Machine-learning estimates for possibly hypothetical materials (not simulated directly):

compound & symmetry & method & modulus of rigidity (G) [GPa] \\
\hline
Mn-Zn-Ni-Os compound MnZn$_4$Ni$_{14}$Os & P6$_3$/mmc & ML-DFT-r2SCAN & 83 \\
Li$_2$Sn$_2$Te$_7$W$_6$ & P$\bar{4}$2m & ML-r²SCAN+D4 & 19.3 \\
Ti$_2$CoAl$_2$Si (titanium cobalt aluminum silicide) & Cmcm & ML-DFT-r2SCAN & 99 \\
Mn-Ir-Ga compound MnIr$_2$Ga$_2$ & P$\bar{3}$m1 & ML-DFT-r2SCAN & 57 \\